Np5AgAs3 [P6_3/mcm] by ML-r²SCAN → ħω_p 1.97 eV
Ca6Ag2Te [P21/c] by ML-r²SCAN → ħω_p 2.15 eV
Ca3ScS4 [Cmmm] by ML-r²SCAN → ħω_p 3.33 eV
ScHfFeRu [F-43m] by ML-r²SCAN → ħω_p 4.45 eV
La2MnN4 [Pnma] by ML-r²SCAN → ħω_p 1.18 eV
NiRhGe2 [Pmn21] by ML-r²SCAN → ħω_p 3.81 eV
WCoPt6 [C2/m] by ML-r²SCAN → ħω_p 3.30 eV
La2Sr7Si12 [P-6] by ML-r²SCAN → ħω_p 1.63 eV
Ti7Al2Fe5Au4 [P-1] by ML-r²SCAN → ħω_p 2.32 eV
Sr2Mg3AlSn6Au4 [Cmmm] by ML-r²SCAN → ħω_p 4.23 eV
Sr2PdCu2 [C2/m] by ML-r²SCAN → ħω_p 3.44 eV
Zr12Zn4FeGe [P-62m] by ML-r²SCAN → ħω_p 2.09 eV